Al5C3N(0001) (P6_3/mmc) covered by PrMg2(111) (Fd-3m) by ML-r2SCAN+rVV10 with HSE06 band edges (remark: this method failed a lab check; 4f levels left out) → electron injection barrier 0.40 eV
Sr2PdO3(001) (Immm) covered by IrO2(100) (P4_2/mnm) by ML-r2SCAN+rVV10 with HSE06 band edges (remark: this method failed a lab check) → electron injection barrier 1.21 eV